## amorphous Si68B29Sr3 oxide
ML-r2SCAN+rVV10 results
remark: a learned potential made the glass
density: 2.19 g/cm³

## a-B-P-Ni (30 at.% P and 20 at.% Ni, balance B)
ML-r2SCAN results
remark: a learned potential made the glass
density: 4.67 g/cm³

## amorphous Ge37Sn25In20Ga18 oxide
ML-r2SCAN+rVV10 results
remark: a learned potential made the glass
density: 5.61 g/cm³

## amorphous Al49Zr25Hf16Ca10 oxide
ML-r2SCAN+rVV10 results
remark: a learned potential made the glass
density: 4.96 g/cm³

## a-Se$_{0.55}$Sb$_{0.27}$As$_{0.1}$Ti$_{0.08}$
ML-r2SCAN+rVV10 results
remark: a learned potential made the glass
density: 4.97 g/cm³

## a-Ti$_{0.84}$Sr$_{0.12}$Zr$_{0.04}$O$_x$
ML-r2SCAN+rVV10 results
remark: a learned potential made the glass
density: 4.08 g/cm³

## a-Al$_{0.78}$Si$_{0.12}$Hf$_{0.1}$O$_x$
ML-r2SCAN+rVV10 results
remark: a learned potential made the glass
density: 3.88 g/cm³

## a-Te$_{0.79}$Ge$_{0.16}$Ga$_{0.05}$
ML-r2SCAN+rVV10 results
remark: a learned potential made the glass
density: 5.46 g/cm³